Surrogate-model predictions

crystal & functional & remark & work of separation W_sep [J/m2] \\
\hline
tetragonal MoO2(100) on Ca2Sn(001) & ML-estimated r2SCAN+rVV10 & this method failed a lab check: work of separation & 1.7 \\
Pm-3m VTc(110) on R-3c LaAlO3(11-20) & ML-estimated r2SCAN+rVV10 & this method failed a lab check: work of separation & 2.02 \\
Fm-3m Al(110) on P42/mnm CoGa3(111) & ML-estimated r2SCAN+rVV10 & - & 2.11 \\
MnPd(110) on RbHoSe2(0001) & ML-estimated r2SCAN+rVV10 & this method failed a lab check: work of separation & 0.39 \\
Ta(110)/La-terminated La2SiO5(010) (X1 oxyorthosilicate type) stack & ML-estimated r2SCAN+rVV10 & this method failed a lab check: a work of adhesion's change between two substrates & 1.75 \\
Nb2Se(100) on GaAs(110) & ML-estimated r2SCAN+rVV10 & this method failed a lab check: work of separation & 1.12 \\
RuAl2(111) on BaMg2Bi2(10-11) & ML-estimated r2SCAN+rVV10 & - & 1.41 \\
orthorhombic CaSnO3(010) on Na2O(110) & ML-estimated r2SCAN+rVV10 & - & 2.03 \\
Pm-3m HoRh(110) on Fm-3m Ag(110) & ML-estimated r2SCAN+rVV10 & - & 2.32 \\
UO2F2(0001) on InAs(111)A & ML-estimated r2SCAN+rVV10 & - & 0.48 \\
BaZrN2(001) on CoAl2O4(100) & ML-estimated r2SCAN+rVV10 & - & 1.88 \\
TbHg(111) on PtIn2(111) & ML-estimated r2SCAN+rVV10 & - & 2.15 \\